The following values are all machine-learning estimates of the named functional's results, rather than calculations or measurements. Some random noise has been added.

Method: ML-predicted DFT-r2SCAN; property: work of separation (relaxed separated slabs minus the joined interface, per unit area, with the impurity on its preferred side); structure: a film of Zn(0001) on B-terminated W2B(001) with O at a dose of 3.2e14 cm^-2 at the interface (remark: not checked against measurements); value: 0.95 J m⁻².
With exchange and correlation described by ML-predicted r2SCAN+rVV10, the relaxed work of separation (impurity left on the energetically preferred surface) for an interface holding a sheet density of 4.5e14 Cl atoms per cm² between CoAl(110) and WSi-terminated W5Si3(110) (remark: this method has passed no lab check, and failed one on pairs that react) is 0.80 J m⁻².
System: the W(110)/quartz-structured SiO2(0001) interface after the addition of 4.9e14 atoms/cm² of P (remark: this method failed a lab check: a work of adhesion's change between two substrates); functional: ML-predicted r2SCAN+rVV10; relaxed interfacial work of separation: about 0.3 J m⁻².
Entry for the interface between Bi(0001) and CoSi2(110) containing H at a dose of 1.2e15 cm^-2 (remark: not checked against measurements): ML-predicted DFT-r2SCAN interfacial work of separation = 0.0 J m⁻².
The value we adopt for the ML-predicted DFT-r2SCAN interfacial work of separation of the Ta(110)/YAlO3(100) interface with 13.1 atoms of H per square nanometre (remark: not checked against measurements) is 1.13 J m⁻².
With ML-predicted r2SCAN+rVV10, the work of separation after relaxation for Os(0001)/B-terminated TiB2(0001) with 5.4 atoms of O per square nanometre between film and substrate (remark: this method has passed no lab check, and failed one on pairs that react) is 1.5 J m⁻².
Here the relaxed separation work (lower of the values for leaving the impurity on the film or on the substrate) for tetragonal zirconia-structured HfO2(001) covered first with Zr at 3/4 monolayer coverage and then with Mo(110) (remark: not checked against measurements) is given by ML-predicted DFT-r2SCAN as 1.7 J m⁻².
Applied to the Tl(0001)/ZrC(001) junction incorporating N at 1.33 monolayer coverage (remark: not checked against measurements), ML-predicted DFT-r2SCAN gives the work of adhesion (energy per area to part the interface into relaxed surfaces, leaving the impurity where the energy is lower) as 0.8 J m⁻².
In the case of Pd(001) bonded to ZnO(10-10) with S at an areal density of 9.5 nm^-2 in between (remark: this method failed a lab check: a work of adhesion's change between two substrates), the relaxed work of adhesion from ML-predicted r2SCAN+rVV10 is 0.68 J m⁻².
